Estimates for ideal, clean interfaces

| Compound | Theory | Remark | Work of separation [J/m²] |
|---|---|---|---|
| Cd(0001) on NbN(110) (rock salt structure) | estimated r2SCAN+rVV10 | this method has passed no lab check, and failed one on pairs that react | 1.86 |
| cubic TmMg(100) on an orthorhombic BeAl2O4(101) substrate | estimated r2SCAN+rVV10 | this method failed a lab check: work of separation | 2 |
| cubic ThN(111) on a cubic Bi2Ir2O7(111) substrate | estimated r2SCAN+rVV10 | - | 6.36 |
| Pm-3m RuAl(100) on Fm-3m BaS(100) | estimated r2SCAN+rVV10 | this method failed a lab check: work of separation | 1.81 |
| cubic RuAl(100) on a cubic RuTe2(100) substrate | estimated r2SCAN+rVV10 | this method failed a lab check: work of separation | 3.08 |
| P-6m2 WN(10-10) on R-3c ZnCO3(10-14) | estimated r2SCAN+rVV10 | this method failed a lab check: work of separation | 0.43 |
| Zr(0001) on GeO2(101) (rutile structure) | estimated r2SCAN+rVV10 | this method failed a lab check: a work of adhesion's change between two substrates | 5.88 |
| orthorhombic CrB(111) on a tetragonal Nb3B2(110) substrate | estimated r2SCAN+rVV10 | - | 4.77 |
| cubic SrMg(110) on an orthorhombic Sr2SnS4(010) substrate | estimated r2SCAN+rVV10 | this method failed a lab check: work of separation | 1.7 |
| hexagonal Hf5Al3N(10-10) on a cubic Ag2O(110) substrate | estimated r2SCAN+rVV10 | this method failed a lab check: work of separation | 4.92 |
| cubic Pt(100) on a cubic Co2MnGe(100) substrate | estimated r2SCAN+rVV10 | - | 5.44 |
| P-6m2 LiPd(10-10) on Fm-3m NaCl(100) | estimated r2SCAN+rVV10 | this method failed a lab check: work of separation | 0.54 |
| cubic LaBi(100) on a cubic Co2FeAl(111) substrate | estimated r2SCAN+rVV10 | - | 2.29 |
| Pmmn Cu3Ge(100) on P4/mmm TaRu(101) | estimated r2SCAN+rVV10 | - | 3.66 |
| tetragonal RbN3(100) on a tetragonal HfO2(101) substrate | estimated r2SCAN+rVV10 | - | 0.77 |
| cubic MgPd(110) on a cubic ZrCoBi(110) substrate | estimated r2SCAN+rVV10 | this method failed a lab check: work of separation | 2.5 |
| tetragonal MnPt(001) on a trigonal AgScSe2(10-10) substrate | estimated r2SCAN+rVV10 | this method failed a lab check: work of separation | 1.98 |
| Sn(100) coating on Ni2Si(100) (Co2Si structure) | estimated r2SCAN+rVV10 | this method has passed no lab check, and failed one on pairs that react | 2.12 |
| cubic TiC(100) on a cubic ZnFe2O4(100) substrate | estimated r2SCAN+rVV10 | this method failed a lab check: work of separation | 1.92 |
| cubic Mo3Ge(100) on a cubic RuGe(100) substrate | estimated r2SCAN+rVV10 | this method failed a lab check: work of separation | 4.63 |
| Os(0001) coating on RuO2(101) (rutile structure) | estimated r2SCAN+rVV10 | this method has passed no lab check, and failed one on pairs that react | 2.97 |
| Ru(0001) coating on SiC(11−20) (4H structure) | estimated r2SCAN+rVV10 | this method failed its lab check | 4.11 |
| cubic ScSb(100) on a trigonal PdTe2(0001) substrate | estimated r2SCAN+rVV10 | - | 0.62 |
| tetragonal Pt2Si(101) on a hexagonal GaS(0001) substrate | estimated r2SCAN+rVV10 | this method failed a lab check: work of separation | 0.52 |
| tetragonal Ti5Te4(110) on a tetragonal Cu2CdGeTe4(110) substrate | estimated r2SCAN+rVV10 | this method failed a lab check: work of separation | 0.81 |
| P-3m1 Zr5Te6(10-10) on Fm-3m Co2FeAl(111) | estimated r2SCAN+rVV10 | - | 3.17 |
| tetragonal Ba2ZrO4(001) on a tetragonal AgGaS2(101) substrate | estimated r2SCAN+rVV10 | - | 0.86 |
| tetragonal TiAl(001) on a rhombohedral GaF3(11-20) substrate | estimated r2SCAN+rVV10 | this method failed a lab check: work of separation | 3.44 |
| cubic Li(110) on an orthorhombic BaPdS2(110) substrate | estimated r2SCAN+rVV10 | this method failed a lab check: work of separation | 1.67 |
| Fm-3m LaSb(100) on Fm-3m VN(100) | estimated r2SCAN+rVV10 | - | 1.13 |
| Ce(001) on Ga2O3(100) (β-gallia structure) | estimated r2SCAN+rVV10 | this method failed a lab check: a work of adhesion's change between two substrates | 1.56 |
| R32 Ni3Se2(10-11) on I41/amd Sn(110) | estimated r2SCAN+rVV10 | - | 1.16 |